Output of a DFT surrogate for materials that may not exist:

Within ML-r2SCAN+rVV10, the Fm-3m platinum(111)/Fm-3m rubidium oxide (110) interface, fit 4 (remark: this method failed a lab check) is found to have a work of separation per unit area of 1.39 J m-2.
Within ML-r2SCAN+rVV10, KAg2PuCl6 (R-3) is found to have a formation enthalpy of -1.69 eV/atom.
Within ML-HSE06, amorphous Se24Ge13S63 (remark: a learned potential made the glass) is found to have an estimated gap without tail states of 2.91 eV.
amorphous Ti56Se26Sr18 oxide was studied in an ML model of a learned potential, where its density equals 4.25 g/cm^3.